# Surrogate-model predictions for materials that may not exist

Ca3Au on HfSiO4, interfacial oxygen 2 nm⁻² / ML-r2SCAN meta-GGA (remark: a learned potential made the glass; this method failed a lab check) / effective workfunction Φ_eff: 3.74 eV
As2Te3 (010) surface (space group P21/c) / ML-r2SCAN meta-GGA / surface energy per unit area: 0.12 J m⁻²
interface between PdSb2 and BeTe(110) / ML-r2SCAN with HSE06 band edges (remark: this method failed a lab check) / n-SBH: 1.89 eV
Pt2Pr2Cu15 (01-12) surface (space group R-3m) / ML-r2SCAN meta-GGA / E_vac − EF: 3.86 eV
Mg3ZnO4 (space group Pm-3m), N_O / ML-r2SCAN with HSE06 band edges (remark: further charges may be stable) / (0/-) defect level above the top of the valence band: 1.48 eV
MgP2 (space group P43212), Se_P / ML-r2SCAN with HSE06 band edges (remark: further charges may be stable) / (+/0) defect level above the top of the valence band: 1.49 eV
GeSb3O6 (space group P21) / ML-r2SCAN+rVV10 / ΔEf: -1.43 eV/atom
HfSiS/monolayer PtSe2 / ML-r2SCAN+rVV10 / ideal work of separation (unrelaxed): 0.30 J m⁻²
P (space group Cmce), dilute limit of Sb doping / ML-r2SCAN+rVV10 / solution energy relative to the elemental solute: 0.89 eV
Sr3AlVSe7 (space group P63), at 300 K / ML-r2SCAN+rVV10 / lattice thermal conductivity κ_pure of isotopically pure material: 0.76 W m⁻¹ K⁻¹
Y5Sr3Se (space group P63/mcm) / ML-r2SCAN meta-GGA / G: 19.9 GPa
Ba4Y14Ag3Sn14Pd35 (space group P-62m) / ML-r2SCAN meta-GGA / bulk elastic modulus: 95 GPa